Approximate values from a learned model for possibly hypothetical materials (not calculations).

ML-r2SCAN gives tetragonal Pt$_2$PS$_4$ (I4$_1$/a) a shear wave velocity of 1.92 km s⁻¹.